Machine-learning estimates, not calculations

the zircon-type CaCrO₄(100)/wurtz-stannite Cu₂ZnSiS₄(010) interface was studied in ML-estimated r²SCAN+rVV10, where its interface separation energy equals 0.7 J/m2.
Within ML-estimated r²SCAN+rVV10, Ti-terminated Ti₂SnC(0001) (211 MAX type) covered by Mg(0001) (remark: this method has passed no lab check, and failed one on pairs that react) is found to have a work of interfacial separation per unit area of 2.56 J/m2.
the tetragonal SnO₂(100)/rhombohedral KErS₂(101̄1) interface was studied in ML-estimated r²SCAN+rVV10, where its interface separation energy equals 0.53 J/m2.
the hexagonal La(0001)/hexagonal Ti₂InN(0001) interface was studied in ML-estimated r²SCAN+rVV10, where its interface separation energy equals 2.77 J/m2.
Pca21 Bi2MoO6(100) on P4/nmm LaCuOS(001) was studied in ML-estimated r²SCAN+rVV10, where its interface separation energy equals 0.85 J/m2.
Within ML-estimated r²SCAN+rVV10, the cubic TiW(111) [bcc (111)]/cubic ZrRu(110) interface is found to have an interface separation energy of 3.82 J/m2.
Within ML-estimated r²SCAN+rVV10, NiSi₂(110) (fluorite type) covered by Fe(110) (remark: this method has passed no lab check, and failed one on pairs that react) is found to have a work of interfacial separation per unit area of 3.75 J/m2.
the orthorhombic HfSi(001)/hexagonal WC(112̄0) interface was studied in ML-estimated r²SCAN+rVV10, where its interface separation energy equals 3.51 J/m2.
Within ML-estimated r²SCAN+rVV10, the cubic Ge(110)/cubic InP(100) interface is found to have an interface separation energy of 1.92 J/m2.
the hexagonal WC(101̄0)/rhombohedral Ni₃Se₂(011̄2) interface was studied in ML-estimated r²SCAN+rVV10, where its interface separation energy equals 1.68 J/m2.
Within ML-estimated r²SCAN+rVV10, the orthorhombic TlI(010)/tetragonal CdSiAs₂(110) interface is found to have an interface separation energy of 0.29 J/m2.
P6/mmm ThNi2(10-11) on Pm-3n W(100) was studied in ML-estimated r²SCAN+rVV10, where its interface separation energy equals 4.36 J/m2.
Within ML-estimated r²SCAN+rVV10, the tetragonal WSi₂(001)/rock-salt LiF(100) interface (remark: this method failed a lab check: work of separation) is found to have an interface separation energy of 0.19 J/m2.
P21/m ZrTe3(001) on Fm-3m Cu(111) was studied in ML-estimated r²SCAN+rVV10, where its interface separation energy equals 1.21 J/m2.
Within ML-estimated r²SCAN+rVV10, Pm-3m RuAl(100) on I4/mcm SrS2(100) (remark: this method failed a lab check: work of separation) is found to have an interface separation energy of 2.83 J/m2.
Pm-3m Ti3AlN(110) on P6/mmm YbSi2(11-21) was studied in ML-estimated r²SCAN+rVV10, where its interface separation energy equals 3.85 J/m2.
Within ML-estimated r²SCAN+rVV10, the cubic Mo₃Ge(111)/bcc Na(110) interface is found to have an interface separation energy of 1.46 J/m2.
Within ML-estimated r²SCAN+rVV10, the TiSi₂(111) (Fddd)/body-centered tetragonal In(101) interface is found to have an interface separation energy of 1.23 J/m2.
Within ML-estimated r²SCAN+rVV10, Pa-3 PdSb2(111) on Pm-3m LaZn(111) is found to have an interface separation energy of 2.95 J/m2.
Within ML-estimated r²SCAN+rVV10, the cubic NdSe(100)/B₂₇-TiB(001) interface is found to have an interface separation energy of 2.21 J/m2.
Within ML-estimated r²SCAN+rVV10, the cubic YMg(100)/cubic ZrRu(100) interface is found to have an interface separation energy of 4.23 J/m2.
Within ML-estimated r²SCAN+rVV10, Imma BaAg2(011) on Pnma SrIn2O4(100) (remark: this method failed a lab check: work of separation) is found to have an interface separation energy of 2.12 J/m2.
Within ML-estimated r²SCAN+rVV10, Im-3m Ra(110) on P-3m1 Er2O2Se(01-11) (remark: this method failed a lab check: work of separation) is found to have an interface separation energy of 1.04 J/m2.
the L12 Ni₃Si(100)/rock-salt MgO(100) interface was studied in ML-estimated r²SCAN+rVV10 (remark: this method failed a lab check: work of separation), where its interface separation energy equals 1.1 J/m2.